These calculated values have been blurred a little, so none is exact

Task: estimate the approximate HSE06 result for an Al–Ti defect pair (Al_Hf–Ti_Hf) in ordered Hf0.5Zr0.5O2 (Pc) (an ordered alloy) (remark: Al_Hf–Ti_Hf can rearrange into a lower defect).
Answer: binding energy Eb for Al_Hf^{1-} + Ti_Hf^{0} → (Al_Hf-Ti_Hf)^{1-} (energy released on pairing) 0 eV

Q: What does approximate HSE06 give for a Hf–N defect pair (Hf_Al–N_i) in AlN?
A: The transition level ε(2+/1+) measured from the VBM is 1.17 eV.

Q: What does approximate HSE06 give for a Zr–vacancy defect pair (Zr_Hf–V_O) in monoclinic HfO2 (P2_1/c)?
A: The binding energy Eb for neutral pair from neutral constituents (energy released on pairing) is 0.86 eV.

Task: estimate the approximate HSE06 result for vacancy-mediated Cl diffusion on the O sublattice in tetragonal SrTiO3 (I4/mcm) (q = +3) (remark: The guest and the vacancy have formal charges of one sign, so they may repel, and be kept together only by the definition).
Answer: three-dimensional migration energy 0.17 eV

Task: estimate the approximate r2SCAN result for Mo migration by the interstitial mechanism in C (Fd-3m) (diamond-cubic, charge 0) (remark: At the highest saddle the closed shell isn't the lowest electronic state).
Answer: three-dimensional migration energy 3.91 eV

Task: estimate the approximate HSE06 result for C on P's site next to S on P's site in zinc-blende InP (F-43m).
Answer: binding energy Eb for neutral pair from neutral constituents (energy released on pairing) 2.38 eV

Task: estimate the approximate r2SCAN result for diffusion of interstitial Co in zinc-blende BAs (F-43m) (q = 0, unpaired electrons: 1).
Answer: three-dimensional migration energy 1.77 eV

Task: estimate the approximate HSE06 result for a Be–F defect pair (Be_Ga–F_O) in beta-Ga2O3 (C2/m).
Answer: binding energy Eb for neutral pair from neutral constituents (energy released on pairing) 4.08 eV

Task: estimate the approximate HSE06 result for N on O's site next to a vacancy of O in α-SnO (P4/nmm).
Answer: transition level ε(1+/1−) measured from the VBM 0.52 eV

Task: estimate the approximate HSE06 result for Cd on Ga's site next to interstitial Be in wurtzite GaN (P63mc).
Answer: binding energy Eb for p-type limit, EF = Ev (energy released on pairing) 0.83 eV

Q: What does approximate HSE06 give for an As–C defect pair (As_Si–C_i) in Si?
A: The binding energy Eb for As_Si^{1+} + C_i^{0} → (As_Si-C_i)^{1+} (energy released on pairing) is -0.07 eV.

Q: What does approximate r2SCAN give for Be migration by the interstitial mechanism in ZnS (F-43m) (zinc-blende, charge +2)?
A: The three-dimensional migration energy is 1.49 eV.

Q: What does approximate r2SCAN give for Ga migration by the interstitial mechanism in MgO (Fm-3m) (rock-salt, charge +3)?
A: The three-dimensional migration energy is 0.28 eV.

Task: estimate the approximate HSE06 result for a P–P defect pair (P_Si–P_Si) in β-Si3N4.
Answer: binding energy Eb for neutral pair from neutral constituents (energy released on pairing) 2.81 eV

Q: What does approximate HSE06 give for a Sb–vacancy defect pair (Sb_Ge–V_O) in tetragonal GeO2 (remark: at or just beyond a band edge in HSE06)?
A: The transition level ε(1+/0) measured from the VBM is 3.54 eV.

Task: estimate the approximate r2SCAN result for diffusion of interstitial B in bixbyite In2O3 (Ia-3) (q = +3).
Answer: three-dimensional migration energy 1.88 eV